Approximate values: calculated results with some random noise added.

Approximate r2SCAN+rVV10 with HSE06 band edges predicts the Ec(CaP) - Ec(OsP₂) for OsP₂(001) [Pnnm] covered by CaP(101̄0) [P6̄2m] to be -0.36 eV.
The approximate HSE06 hybrid DFT functional places the migration energy (Em) for three-dimensional transport for Auᵢ diffusion in zinc(II) sulfide (F4̄3m, zinc-blende, q=+1) at about 0.59 eV.
For the Al_B–V_N center in h-boron nitride (P6₃/mmc), we find the approximate HSE06 hybrid DFT E_bind (> 0 is attractive) for neutral pair from neutral constituents to be 3.4 eV.
The predicted Ev(ZnF₂) - Ev(FeSi) for FeSi(100) [P2₁3] covered by ZnF₂(100) [P4₂/mnm], using approximate r2SCAN+rVV10 with HSE06 band edges, is -3.3 eV.
For the barrier to migration along the (0 0 1) plane for Sᵢ diffusion in carborundum (P6₃mc, 4H, q=0), the approximate HSE06 hybrid DFT value is about 1.64 eV.
Here the change in ΔEv and ΔEc (Si₀.₇₅Ge₀.₂₅ − Si) for the Si₀.₇₅Ge₀.₂₅/Si(110) heterojunction with Sn on an interfacial Ge or Si site (0.6·10¹⁴ at./cm²) (remark: the alloy is an ordered stand-in) is given by approximate r2SCAN meta-GGA as about 0.03 eV.
If approximate r2SCAN meta-GGA is used for O on C's site next to Sn on C's site in C (Fd-3m), the resulting relative energy of the most stable configuration found at 2.95 Å separation (q = +2, closest pair set to zero) is 2.04 eV.
The value we adopt for the approximate r2SCAN+rVV10 with HSE06 band edges Ec(Na₃P) - Ec(HfO₂) of HfO₂(100) [Pca2₁] covered by Na₃P(101̄1) [P6₃/mmc] is about -0.79 eV.
Evaluating the Ec(InSe) - Ec(NaTmS₂) for NaTmS₂(0001) [R3̄m] covered by InSe(0001) [P6₃/mmc] (remark: 4f levels left out) with approximate r2SCAN+rVV10 with HSE06 band edges gives -3.70 eV.
For the P_Si–Hᵢ center in α-quartz silicon(IV) oxide (remark: P_Si–H_i(+2) is lower with its parts further apart), approximate HSE06 hybrid DFT gives the (+2/0) charge transition level above the VBM as 3.4 eV.
This section concerns a ScAs(100) [Fm3̄m] contact on NaCl(100) [Fm3̄m] (remark: this method failed a lab check: a barrier's change between two metals on one substrate), whose Schottky barrier to the valence band in approximate r2SCAN+rVV10 with HSE06 band edges is 4.95 eV.
For the Schottky barrier to the conduction band of YNi₃/AlN(0001̄) (remark: this method failed its lab check), approximate r2SCAN with HSE06 band edges yields about 2.61 eV.
Modelling the 2D heterostructure MoSSe/MoSeTe (remark: this method failed a lab check: barrier for holes) with approximate r2SCAN+rVV10 with HSE06 band edges, one finds that the Ev(MoSeTe) - Ev(MoSSe) is 0.79 eV.
System: TiSb₂/AlN(0001̄) (remark: this method failed its lab check); functional: approximate r2SCAN with HSE06 band edges; Schottky barrier to the valence band: 2.55 eV.
In approximate r2SCAN with HSE06 band edges, the Schottky barrier to the valence band associated with NiGa/ZnSe(110) (remark: this method failed a lab check: a barrier's change between two contacts on one III–V crystal; this method failed a lab check: a barrier's change between two nitrides or other such compounds on Si or Ge) is about 1.31 eV.
In approximate r2SCAN+rVV10 with HSE06 band edges, the Ev(SiH) - Ev(Sb₂Te₂Se) associated with the 2D heterostructure Sb₂Te₂Se/SiH (remark: this method failed a lab check: barrier for holes) is about -0.2 eV.
